Estimated by a model fitted to DFT

Task: estimate the ML-estimated DFT-HSE06 result for Zr replacing Al complexed with an interstitial vanadium atom in theta-aluminum oxide (remark: shallow levels aren't counted).
Answer: (3+/2+) triple donor level above the valence band 2.74 eV